compound & space group & system & theory & remark & result \\
\hline
Sc2MoO5 & P-1 & - & ML-DFT-PBEsol & - & G-modulus 82 GPa \\
Be$_2$GeSnN$_4$ & #115 & temperature: 300 & ML-DFT-r2SCAN & - & isotropic average of the lattice thermal conductivity tensor at 300 K without isotopic disorder (phonon Boltzmann equation, r2SCAN meta-GGA) 55 W/(m·K) \\
amorphous Zr69La19Ti12 oxide & - & - & ML-r2SCAN with HSE06's shift & a learned potential made the glass; this method failed a lab check & estimated optical band gap (Tauc) 4.63 eV \\
Cmcm Nb2B3(010) on Im-3m Mo(110) & - & - & ML-r2SCAN+rVV10 & this method failed a lab check & interface separation energy 4.74 J/m² \\
TlClO$_3$ (thallium(I) chlorate) & #160 & - & ML-DFT-r2SCAN & - & G-modulus 9.1 GPa \\
face-centered cubic aluminium & - & P as a dilute alloying solute & ML-DFT-r2SCAN & - & solution energy relative to the elemental solute 0.69 eV \\
CdSe0.3125Te0.6875/In0.75Ga0.25Sb on ZnTe(001) & - & - & ML-HSE06 + spin-orbit coupling & this method failed a lab check & CBO (In$_{0.75}$Ga$_{0.25}$Sb − CdSe$_{0.3125}$Te$_{0.6875}$) 0.05 eV \\
Bi$_2$SiTe$_5$ & #12 & - & ML-r2SCAN+rVV10 & - & estimated band gap 0.16 eV \\
intermetallic HfZrPtRu & #216 & - & ML-DFT-r2SCAN & - & estimated band gap 0.00 eV \\
Hf3Si2 on β-Ga2O3(100) & - & - & ML-r2SCAN with HSE06 band edges & this method failed a lab check & barrier height Φ$_{Bn}$ 0.11 eV \\
SiGe (Ge content 75%)/SiGe (Ge content 43.75%) heterostructure, (001) orientation, at the in-plane lattice constant of Ge & - & - & ML-HSE06 + spin-orbit coupling & this method failed a lab check & CBO (Si$_{0.5625}$Ge$_{0.4375}$ − Si$_{0.25}$Ge$_{0.75}$) -0.33 eV \\
C$_{11}$H$_{10}$O$_4$ & #6 & - & ML-DFT-r2SCAN & - & isotropic average of the lattice thermal conductivity tensor at 300 K without isotopic disorder (phonon Boltzmann equation, r2SCAN meta-GGA) 1.47 W/(m·K) \\
stannite Ag$_2$ZnSiS$_4$ & - & - & ML-r2SCAN and r2SCAN+rVV10 & - & electronic dielectric constant 5.82 \\
IrSbSe & #198 & - & ML-r2SCAN+rVV10 & - & G-modulus 95 GPa \\
Ba$_2$CaTi$_2$O$_7$ (barium calcium titanium oxide) & #42 & - & ML-DFT-HSE06 & - & estimated band gap 3.78 eV \\
Ti(SeO3)2 & P21/c & V on Ti's site & ML-r2SCAN with HSE06 band edges & further charges may be stable & transition level ε(0/+) measured from the VBM 1.90 eV \\
Na2Pt3Ga & R-3m & - & ML-DFT-r2SCAN & - & room-temperature resistivity 17.3 micro-ohm cm \\
Pm$\bar{3}$m YAg(100)/Pm$\bar{3}$m SrTiO$_3$(100) stack & - & - & ML-r2SCAN+rVV10 & this method failed a lab check & interface separation energy 3.16 J/m² \\
a-La$_{58}$Ti$_{21}$Se$_{21}$ & - & - & ML-r2SCAN with HSE06's shift & a learned potential made the glass; this method failed a lab check & estimated optical band gap (Tauc) 2.36 eV \\
TiTe$_2$/monolayer GaTe junction & - & - & ML-r2SCAN+rVV10 with HSE06 band edges & this method failed a lab check & barrier height Φ$_{Bn}$ 1.33 eV \\
amorphous InTbO3 on GaN & - & - & ML-r2SCAN with hybrid band edges & a learned potential made the glass; this method failed a lab check; 4f levels left out & electron barrier height -0.54 eV \\
Fm$\bar{3}$m RbF(100)/Fdd2 Ba$_3$P$_4$(110) & - & - & ML-r2SCAN+rVV10 with HSE06 band edges & - & VBO (RbF − Ba$_3$P$_4$) -5.24 eV \\
TiPt$_8$ on a CdTe(001) substrate & - & - & ML-r2SCAN with HSE06 band edges & this method failed a lab check & barrier height Φ$_{Bn}$ 0.54 eV \\
VSe$_2$/monolayer SnO junction & - & - & ML-r2SCAN+rVV10 & - & unrelaxed W$_{sep}$ 0.24 J/m² \\